Surrogate-model predictions for real and hypothetical materials (not first-principles results)

[an ML model of the study of adsorption in HSE06 (starting from r2SCAN's structures)] (100)-oriented Ni₄B₂Pd surface [Pnma, orthorhombic]: adsorption energy of Cl by HSE06 = -1.4 eV
[ML-RPBE] Ni5AlTe2 [I4/mmm], (001) surface: adsorption energy of H by RPBE = 0.1 eV
[an ML model of the study of adsorption in HSE06+D4 (starting from r2SCAN's structures)] (001)-oriented In₂WN₄ surface [P4̄m2, tetragonal]: adsorption energy of S by HSE06+D4 = -0.5 eV
[ML-RPBE] (001)-oriented Na₂Cu₂ThS₄ surface [C2/m, monoclinic]: adsorption energy of CH3 by RPBE = 1.8 eV
[ML-r²SCAN] Ti3Tl [P63/mmc], (10-11) surface: adsorption energy of CO by r2SCAN = -3.4 eV
[ML-RPBE] (010)-oriented Pd₂TaGa surface [Pc, monoclinic]: adsorption energy of H by RPBE = -0.4 eV
[ML-RPBE] (101̄4)-oriented CeVN₂ surface [R3̄m, rhombohedral]: adsorption energy of N by RPBE = 0.1 eV
[ML-RPBE] (001)-oriented CaBi₆O₄(VO₄)₄ surface [P1̄, triclinic]: adsorption energy of H by RPBE = 0.1 eV
[ML-RPBE] (100)-oriented Ag₄Cd₈Tl surface [I4/mmm, tetragonal]: adsorption energy of CO by RPBE = 0.0 eV
[ML-RPBE] (101̄7)-oriented Sr₂Pt₆BP surface [R3̄m, rhombohedral]: adsorption energy of CH3 by RPBE = 0.5 eV
[an ML model of the study of adsorption in HSE06+D4 (starting from r2SCAN+rVV10's structures)] MgHgSn2As4 [I-42m], (102) surface: adsorption energy of S by HSE06+D4 = -0.4 eV
[ML-RPBE] (101̄)-oriented MnAsO₃ surface [C2/c, monoclinic]: adsorption energy of S by RPBE = 0.6 eV